Machine-learning estimates, not calculations

ML-HSE run on m-HfO2, Ni atom occupying a Hf lattice site paired with the O self-interstitial finished: binding energy (positive if they attract) (Ni_Hf(-2) + O_i(0) → Ni_Hf–O_i(-2)) = 0.7 eV
surrogate HSE run on alpha-quartz SiO2, Ba atom occupying a Si lattice site paired with the O self-interstitial finished: binding energy (positive if they attract) (Fermi level at the conduction band's bottom) = -1.44 eV
estimated HSE run on alpha-GaN, Al atom occupying a Ga lattice site paired with a Si atom occupying a N lattice site finished: binding energy (positive if they attract) (Al_Ga(0) + Si_N(+1) → Al_Ga–Si_N(+1)) = -0.13 eV
ML-estimated HSE run on ordered Hf0.5Zr0.5O2 [Pc], Re atom occupying a Hf lattice site paired with a Sr atom occupying a Hf lattice site, chemically ordered alloy finished: binding energy (positive if they attract) (Fermi level at mid-gap) = 0.72 eV
estimated HSE run on 4H-SiC [P6_3mc], S atom occupying a C lattice site paired with a Sb atom occupying a Si lattice site finished: binding energy (positive if they attract) (Fermi level at mid-gap) = -1.43 eV
ML-HSE run on sapphire (Al2O3), P atom occupying an Al lattice site paired with a Si atom occupying an Al lattice site finished: binding energy (positive if they attract) (P_Al(0) + Si_Al(+1) → P_Al–Si_Al(+1)) = 0.38 eV
estimated HSE run on wurtzite AlN [P63mc], Hf on Al's site next to Sn on Al's site finished: binding energy (positive if they attract) (Hf_Al(0) + Sn_Al(-1) → Hf_Al–Sn_Al(-1)) = 1.21 eV
estimated HSE run on monoclinic Ga2O3, C atom occupying an O lattice site paired with a N atom occupying an O lattice site finished: binding energy (positive if they attract) (C_O(+4) + N_O(0) → C_O–N_O(+4)) = 1.74 eV
ML-predicted HSE run on ZnTe [F-43m], P atom occupying a Te lattice site paired with a Re atom occupying a Zn lattice site finished: binding energy (positive if they attract) (P_Te(-1) + Re_Zn(0) → P_Te–Re_Zn(-1)) = 0.21 eV
ML-estimated HSE run on wurtzite ZnO [P63mc], Ge on Zn's site next to Sn on Zn's site finished: binding energy (positive if they attract) (Ge_Zn(0) + Sn_Zn(+1) + e⁻ → Ge_Zn–Sn_Zn(0)) = 0.27 eV
surrogate HSE run on cubic CaF2, Cl interstitial paired with a Cl interstitial finished: binding energy (positive if they attract) (Cl_i(0) + Cl_i(+1) → Cl_i–Cl_i(+1)) = 1.09 eV
estimated HSE run on zinc-blende GaAs [F-43m], Hf atom occupying a Ga lattice site paired with a Mo atom occupying a Ga lattice site finished: binding energy (positive if they attract) (between neutral defects) = 0.62 eV
ML-estimated HSE run on diamond cubic Si [Fd-3m], Te on Si's site next to interstitial Cr finished: binding energy (positive if they attract) (Te_Si(0) + Cr_i(+1) → Te_Si–Cr_i(+1)) = 0.71 eV
ML-predicted HSE run on cuprite (Cu2O), Ag atom occupying a Cu lattice site paired with an In atom occupying a Cu lattice site finished: binding energy (positive if they attract) (between neutral defects) = 0.06 eV
ML-predicted HSE run on rutile SnO2 [P4_2/mnm], As atom occupying a Sn lattice site paired with a C atom occupying an O lattice site finished: binding energy (positive if they attract) (between neutral defects) = 2.58 eV
ML-predicted HSE run on zircon-type ZrSiO4, B atom occupying a Si lattice site paired with a Re atom occupying a Si lattice site finished: binding energy (positive if they attract) (B_Si(-1) + Re_Si(+2) → B_Si–Re_Si(+1)) = 0.78 eV